| Crystal | Symmetry | Method | Highest plasma frequency [eV] |
|---|---|---|---|
| YMg2PtSn | I4mm | ML-DFT-r2SCAN | 5.19 |
| orthorhombic GdScTiGe₃Ru₃ | C222₁ | ML-DFT-r2SCAN | 2.91 |
| orthorhombic BaMgHf₂ intermetallic | Pmmn | ML-DFT-r2SCAN | 3.03 |
| tetragonal Y₄PdZn₃ intermetallic | P4/mmm | ML-DFT-r2SCAN | 4.08 |
| orthorhombic HfGaSi₂ (hafnium gallium silicide) | Cmcm | ML-DFT-r2SCAN | 5.23 |
| MgTa4Zn5 | P4/mmm | ML-DFT-r2SCAN | 5.30 |
| monoclinic Sc₂Pd₄FAl | C2/m | ML-DFT-r2SCAN | 4.67 |
| monoclinic Nb₆Fe₂RuAu₁₈ intermetallic | Cm | ML-DFT-r2SCAN | 3.07 |